Estimates, from a fitted model

compound | ML-estimated rigidity [GPa]
PbRh5.88Ru0.12Se10: 42
C2Mn: 58
Pt3Sb4: 36
Tb0.2Pr0.294Tm0.006Ba0.5MnO3: 80
HfMg2O4: 90
Rh6Si5: 90
Nd0.94Ce0.06 (P63/mmc): 16
Eu2GeNi2O7: 68
Au2Zr (P6/mmm): 49
CrNiOs (Fm-3m): 150
FeIr2PtZr2: 100
CaH2Se2: 10
BaNa2SrV2O8: 31
Dy5Sb3: 38
CaFeB2: 73
AlMnMo2: 100
Al2Lu2O7Sr: 110
AsO4Rb3: 13
Li0.85Ag0.15F (Fm-3m): 33
MnNbTi: 58
Cl19Li15Ni2: 17
CoF3Tl: 35
Co8Ni: 80
VPd2.9Pt0.1: 76
Tb0.5Ho0.5N: 120
CCr2Mn: 130
Mg1.5Cd1.5Sb0.995Bi0.995Te0.01: 15
Dy2SrFe1.3Tb0.7O7 (I4/mmm): 72
In10Ni3: 32
Ca2NdO6Sb: 71
Si3SnTe4: 16
F4La2Se: 41